Output of a DFT surrogate for materials that may not exist (not simulated directly)

ML-r²SCAN+rVV10 with HSE06 band edges run on monolayer WS2/Os(0001) (remark: this method failed a lab check) finished: Ec − EF at the interface = 0.74 eV
ML-r²SCAN+rVV10 run on α-Al(100)/tetragonal TaP(001), lattice match 2 (remark: this method failed a lab check) finished: W_sep = 4.11 J/m²